Approximate values from a learned model for possibly hypothetical materials:

1. amorphous 83.7GeO2-9.3In2O3-7Ga2O3 (mol%): ML-r2SCAN+rVV10 (remark: a learned potential made the glass) energy of formation ΔEf -1.7 eV atom⁻¹
2. amorphous Ge22Ag9Se61Ba8: ML-r2SCAN+rVV10 (remark: a learned potential made the glass) energy of formation ΔEf -0.3 eV atom⁻¹
3. Si16Ge12In72 metallic glass: ML-r2SCAN+rVV10 (remark: a learned potential made the glass) energy of formation ΔEf 0.1 eV atom⁻¹
4. W43Mo26Y31 metallic glass: ML-r²SCAN (remark: a learned potential made the glass) energy of formation ΔEf 0.4 eV atom⁻¹
5. amorphous Ge55Te34Se11: ML-r2SCAN+rVV10 (remark: a learned potential made the glass) energy of formation ΔEf 0.1 eV atom⁻¹
6. amorphous 43.5SnO2-34.8ZnO-8.7In2O3-13WO3 (mol%): ML-r2SCAN+rVV10 (remark: a learned potential made the glass) energy of formation ΔEf -1.8 eV atom⁻¹
7. a-La0.85Si0.15O0.755N0.547: ML-r2SCAN+rVV10 (remark: a learned potential made the glass) energy of formation ΔEf -2.7 eV atom⁻¹
8. a-In37Se30S33: ML-r2SCAN+rVV10 (remark: a learned potential made the glass) energy of formation ΔEf -0.6 eV atom⁻¹
9. a-Fe18P42Ni17Zr23: ML-r²SCAN (remark: a learned potential made the glass) energy of formation ΔEf -0.7 eV atom⁻¹
10. amorphous Sn59Si26Zn11In4 oxide: ML-r2SCAN+rVV10 (remark: a learned potential made the glass) energy of formation ΔEf -2.0 eV atom⁻¹
11. amorphous 37.9Al2O3-31.7TiO2-30.3SiO2 (mol%): ML-r2SCAN+rVV10 (remark: a learned potential made the glass) energy of formation ΔEf -3.2 eV atom⁻¹
12. a-Ge51Sb19Se30: ML-r2SCAN+rVV10 (remark: a learned potential made the glass) energy of formation ΔEf 0.0 eV atom⁻¹
13. amorphous Ge27Te29S44: ML-r2SCAN+rVV10 (remark: a learned potential made the glass) energy of formation ΔEf -0.2 eV atom⁻¹
14. amorphous 56.1ZrO2-22.3Na2O-18Nb2O5-3.6Ta2O5 (mol%): ML-r2SCAN+rVV10 (remark: a learned potential made the glass) energy of formation ΔEf -3.1 eV atom⁻¹
15. amorphous 39.1Ta2O5-55.1TiO2-5.8Sc2O3 (mol%): ML-r2SCAN+rVV10 (remark: a learned potential made the glass) energy of formation ΔEf -3.2 eV atom⁻¹
16. amorphous 77.6ZnO-20.4MgO-2La2O3 (mol%): ML-r2SCAN+rVV10 (remark: a learned potential made the glass) energy of formation ΔEf -1.9 eV atom⁻¹
17. a-Li48Si28Se24: ML-r2SCAN+rVV10 (remark: a learned potential made the glass) energy of formation ΔEf -0.8 eV atom⁻¹
18. Co86Si14 metallic glass: ML-r²SCAN (remark: a learned potential made the glass) energy of formation ΔEf 0.0 eV atom⁻¹
19. amorphous 59.4SiO2-21.2In2O3-19.4GeO2 (mol%): ML-r2SCAN+rVV10 (remark: a learned potential made the glass) energy of formation ΔEf -2.3 eV atom⁻¹
20. amorphous 82SiO2-18GeO2 (mol%): ML-r2SCAN+rVV10 (remark: a learned potential made the glass) energy of formation ΔEf -2.7 eV atom⁻¹
21. amorphous Si48B34Al10Ge8 oxide: ML-r2SCAN+rVV10 (remark: a learned potential made the glass) energy of formation ΔEf -2.7 eV atom⁻¹
22. a-Ge39Sb31Si8Se22: ML-r2SCAN+rVV10 (remark: a learned potential made the glass) energy of formation ΔEf 0.0 eV atom⁻¹
23. a-Co87B7Te6: ML-r²SCAN (remark: a learned potential made the glass) energy of formation ΔEf 0.1 eV atom⁻¹
24. a-B0.62Mg0.38O1.105N0.137: ML-r2SCAN+rVV10 (remark: a learned potential made the glass) energy of formation ΔEf -2.5 eV atom⁻¹
25. a-Si0.84La0.16O0.475N0.964: ML-r2SCAN+rVV10 (remark: a learned potential made the glass) energy of formation ΔEf -1.8 eV atom⁻¹
26. amorphous 69.3ZrO2-20.3Ga2O3-10.5Bi2O3 (mol%): ML-r2SCAN+rVV10 (remark: a learned potential made the glass) energy of formation ΔEf -2.9 eV atom⁻¹
27. amorphous 85.7ZnO-9.9In2O3-4.4SnO2 (mol%): ML-r2SCAN+rVV10 (remark: a learned potential made the glass) energy of formation ΔEf -1.6 eV atom⁻¹
28. Fe78Co10Zr12 metallic glass: ML-r²SCAN (remark: a learned potential made the glass) energy of formation ΔEf 0.1 eV atom⁻¹
29. a-Sb22Ge43Te35: ML-r2SCAN+rVV10 (remark: a learned potential made the glass) energy of formation ΔEf 0.1 eV atom⁻¹
30. amorphous 47.7Al2O3-46.2ZrO2-6.2Nb2O5 (mol%): ML-r2SCAN+rVV10 (remark: a learned potential made the glass) energy of formation ΔEf -3.3 eV atom⁻¹
31. amorphous 40P2O5-26.7In2O3-33.3ZrO2 (mol%): ML-r2SCAN+rVV10 (remark: a learned potential made the glass) energy of formation ΔEf -2.6 eV atom⁻¹
32. a-SnO2: ML-r2SCAN+rVV10 (remark: a learned potential made the glass) energy of formation ΔEf -1.7 eV atom⁻¹